{"compound": "Rb2U2Ca5", "space_group": "Cmce", "method": "ML-HSE06", "predicted E_gap [eV]": 0.00}